Rough figures, taken from calculations and perturbed at random

1. monoclinic HfO<sub>2</sub>, Al-Li pair (Al<sub>Hf</sub>–Li<sub>i</sub>): approximate HSE06 hybrid DFT (remark: some electrons of Al_Hf–Li_i(-1) may be the host's own) acceptor level (−1/0) below E<sub>c</sub> 0.03 eV
2. alpha-Al2O3 (R-3c), C on Al's site next to C on Al's site: approximate HSE06 hybrid DFT (remark: C_Al–C_Al(-4) may not be converged) transition level (−4/−2) above E<sub>v</sub> 5.65 eV